ML-r2SCAN+rVV10 predicts that BaSrAlSiBO7 (space group No. 19) has a formation energy of -3.25 eV per atom.
ML-DFT (r2SCAN) predicts that Y4TiN4 (space group R-3m) has a shear modulus of 74 GPa.
an ML model of a dielectric-dependent hybrid+SOC gives NaNbO3/CaHf0.5Sn0.5O3, strained to NaSbO3 (001) (remark: this method failed a lab check) an electron barrier from the first layer into the second of 2.98 eV.
ML-DFT (r2SCAN) predicts that a crystalline CdPt gate electrode on amorphous ZrO2, with 2 O/nm² at the interface (remark: a learned potential made the glass; this method failed a lab check) has an effective work function of 5.04 eV.
ML-HSE06+SOC predicts that Al0.5Ga0.5As0.625P0.375/In0.3125Al0.0625Ga0.625P, strained to Ge (110) (remark: this method failed a lab check) has an electron barrier from the first layer into the second of 0.00 eV.
ML-DFT (r2SCAN) gives the (100) face of RbAu (rubidium auride) (space group No. 225) a surface energy of 0.10 J/m².
ML-DFT (r2SCAN) predicts that the amorphous SiO2/HfO2 interface modified by an oxide layer of 75 at.% Lu and 25 at.% In on a cation basis (remark: a learned potential made the glass; this method failed a lab check; the HfO2 is largely crystalline) has a threshold shift of -0.193 V.
ML-r2SCAN+rVV10 gives Zn–B–O–N glass (43.2 at.% Zn, 10.1 at.% B, 23.3 at.% O and 23.3 at.% N) (remark: a learned potential made the glass) a Young's modulus of 93 GPa.
ML-DFT (r2SCAN) gives Bi20La10.4Si8.1O61.6 glass (remark: a learned potential made the glass) a static dielectric constant of 20.4.
ML-DFT (r2SCAN) predicts that Y2Pd3 (space group No. 71) has an estimated band gap of 0.00 eV.
ML-r2SCAN+rVV10 with HSE06 band edges predicts that the TaS2/1L-BiOI contact (remark: this method failed a lab check) has an electron barrier of 1.22 eV.
ML-r2SCAN+rVV10 gives Fm-3m Co2FeGa(111) on P63/mmc Ru(0001), fit 3 (remark: this method failed a lab check) a work of separation of 4.61 J/m².